Surrogate-model predictions

4H-SiC (P63mc), Mg on Si's site next to Ni on C's site
functional: estimated hybrid DFT (HSE06)
binding energy (neutral defects, isolated defects minus complex): 3.29 eV

zinc-blende CdTe (F-43m), Br on Te's site next to In on Cd's site
functional: estimated hybrid DFT (HSE06)
binding energy (Br_{Te}• + In_{Cd}• → (Br_{Te}–In_{Cd})••, isolated defects minus complex): -0.28 eV

α-quartz silicon(IV) oxide (No. 154), Al_{Si}-Li_{i}
functional: ML-predicted hybrid DFT (HSE06)
binding energy (neutral defects, isolated defects minus complex): 7.39 eV

α-tin(II) oxide, Al_{Sn}-Lu_{Sn}
functional: surrogate hybrid DFT (HSE06)
binding energy (Al_{Sn}′ + Lu_{Sn}′ → (Al_{Sn}–Lu_{Sn})′′, isolated defects minus complex): -0.1 eV

m-hafnium dioxide, Br_{O}-V_{Hf}
functional: estimated hybrid DFT (HSE06)
binding energy (Br_{O}• + V_{Hf}′′ → (Br_{O}–V_{Hf})′, isolated defects minus complex): 3.97 eV

cubic scandium(III) oxide (No. 206), Sc_{O}-V_{Sc}
functional: ML-hybrid DFT (HSE06)
binding energy (Fermi energy at the conduction band edge, isolated defects minus complex): 0.79 eV

2H-molybdenum(IV) sulfide, Ag_{Mo}-Y_{Mo}
functional: ML-hybrid DFT (HSE06)
binding energy (Fermi energy at mid-gap, isolated defects minus complex): 0.35 eV

theta-Al2O3 (C2/m), S on O's site next to interstitial Cr
functional: estimated hybrid DFT (HSE06)
binding energy (neutral defects, isolated defects minus complex): 0.42 eV